Formula, Space group, System, Method, Remark, Result
TaS2/MoS2 monolayer contact, -, -, ML-r²SCAN+rVV10 with HSE06 band edges, this method failed a lab check, n-type Schottky barrier height 1.7 eV
BeCd3Hg6O10, #4, -, ML-r²SCAN, -, estimated band gap 1.0 eV
AlLiO6Ti2, #146, "Ti–Li antisite pair, charge: 0", ML-r²SCAN, -, swap energy ΔE_swap for two nearby atoms 1.5 eV
AsTe3Y, #148, -, "ML-HSE06, on the structure from r²SCAN+rVV10", -, optical dielectric constant ε∞ calculated with HSE06 13
Ca3Cd3NaP5, #6, -, ML-r²SCANh, -, estimated band gap 1.3 eV
Ag2Hf4O9, #12, point defect Nb_{Hf}, ML-HSE06, further charges may be stable, (+1/0) level relative to the valence band maximum 2.6 eV
"interface of Pb0.5Sr0.5HfO3 with Ba0.5Ca0.5Zr0.25Hf0.75O3, strained to SrHf0.25Ti0.75O3 (001)", -, -, an ML model of a dielectric-dependent hybrid+SOC, this method failed a lab check, band offset CBM(Ba0.5Ca0.5Zr0.25Hf0.75O3) − CBM(Sr0.5Pb0.5HfO3) 0.6 eV
ordered Cs0.75Li0.25Ge, #62, (101) surface, ML-r²SCAN, -, specific surface energy 0.2 J/m²
Zn(0001)/zircon-type HfSiO4(100), -, -, ML-r²SCAN+rVV10, this method failed a lab check, work of separation 0.5 J/m²
Ta6Be15Nb5Co9, Fm-3m, (111) surface, ML-RPBE, -, N adsorption energy (RPBE) -2.5 eV
"interface of Ga0.3125In0.6875P with In0.875Al0.125As0.1875P0.8125, strained to InP (001)", -, -, ML-HSE06+SOC, this method failed a lab check, band offset VBM(In0.6875Ga0.3125P) − VBM(In0.875Al0.125As0.1875P0.8125) 0.1 eV
a-Zr0.45Hf0.33Ge0.22O2, -, -, ML-r²SCAN+rVV10, a learned potential made the glass, Young modulus 125 GPa
CNi4O10Y2Zn, #63, -, "ML-HSE06 with spin-orbit coupling where it matters, over all directions", -, electron effective mass 1.3 mₑ
Pd3Sn4, #12, "Pd–Sn antisite pair, charge: 0", ML-r²SCAN, -, swap energy ΔE_swap for two nearby atoms 1.6 eV
a-Al0.48Sr0.45Si0.07O1.31, -, -, an ML model of a learned potential, -, mass density 3.6 g cm⁻³
Au2S3Si, #14, -, ML-r²SCAN, without LO-TO splitting, ω_max(Γ) 575 1/cm